Machine-learning estimates, not calculations

{"compound": "monoclinic ZrO2", "system": "P on Zr's site next to a vacancy of O", "method": "ML-estimated HSE06", "charge-conserving binding energy for P_Zr(+1) + v_O(0) → P_Zr–v_O(+1) [eV]": 1.21}
{"compound": "HfZrO4", "space_group": "Pc", "system": "Fe_Zr-La_Zr pair, an ordered alloy", "method": "ML-predicted HSE06", "stabilization energy of the pair in Fe_Zr(-2) + La_Zr(-1) → Fe_Zr–La_Zr(-3) [eV]": -0.09}
{"compound": "zinc-blende GaAs", "space_group": "F-43m", "system": "Ge_Ga-In_Ga pair", "method": "ML-estimated HSE06", "energy gain upon Ge_Ga(+1) + In_Ga(0) → Ge_Ga–In_Ga(+1) [eV]": 0}
{"compound": "wurtzite AlN", "system": "Na_i-Na_i pair", "method": "ML-estimated HSE06", "neutral-state association energy [eV]": 1.43}
{"compound": "4H-SiC", "space_group": "P63mc", "system": "complex of a Bi_C substitution and an oxygen atom at an interstitial site", "method": "surrogate HSE06", "binding energy for Bi_C(+1) + O_i(-2) → Bi_C–O_i(-1) [eV]": 1.76}
{"compound": "bixbyite In2O3", "system": "nearest-neighbor pair of a Ni interstitial and a Ge_In substitution", "method": "estimated HSE06", "binding energy (positive if they attract) (Ge_In(+1) + Ni_i(0) → Ge_In–Ni_i(+1)) [eV]": 0.35}
{"compound": "cubic CaF2", "system": "interstitial F and an interstitial Cu atom side by side", "method": "ML-predicted HSE06", "binding energy for Cu_i(+2) + F_i(0) → Cu_i–F_i(+2) [eV]": 0.9}
{"compound": "wurtzite GaN", "space_group": "P63mc", "system": "one C atom in place of a host Ga atom with F on the N sublattice as its nearest neighbour", "method": "surrogate HSE06", "binding energy (positive if they attract) (C_Ga(+1) + F_N(0) → C_Ga–F_N(+1)) [eV]": 2.09}
{"compound": "β-Ga2O3", "system": "Li on Ga's site next to interstitial Fe", "method": "ML-predicted HSE06", "association energy for Li_Ga(-2) + Fe_i(+1) → Li_Ga–Fe_i(-1) [eV]": 1.52}
{"compound": "zinc-blende InP", "system": "tungsten at an indium site next to a F_i interstitial", "method": "ML-HSE06", "binding energy associated with W_In(+2) + F_i(-1) → W_In–F_i(+1) [eV]": 0.83}
{"compound": "θ-Al2O3", "system": "complex of substitutional beryllium on the aluminum sublattice and a V_Al vacancy", "method": "estimated HSE06", "binding energy of the complex formed via Be_Al(+1) + v_Al(+1) → Be_Al–v_Al(+2) [eV]": 0.2}
{"compound": "monoclinic HfO2", "space_group": "P21/c", "system": "Li in place of one Hf atom next to W on the Hf site", "method": "estimated HSE06", "stabilization energy of the pair in Li_Hf(-3) + W_Hf(+2) → Li_Hf–W_Hf(-1) [eV]": 1.81}